{"compound": "KBiPd2O4", "space_group": "P4/nmm, no. 129", "method": "ML-r²SCAN", "remark": "without LO-TO splitting", "maximum zone-center phonon frequency (no LO-TO splitting) [cm⁻¹]": 615}
{"compound": "K7Ta(SeO4)6", "space_group": "R-3", "method": "ML-r²SCAN", "remark": "without LO-TO splitting", "maximum zone-center phonon frequency (no LO-TO splitting) [cm⁻¹]": 965}